Estimates for ideal, clean interfaces

We ran ML-r2SCAN+rVV10 on β-W(110)/NiMnSb(110) and found that its work of separation is 3.8 J/m².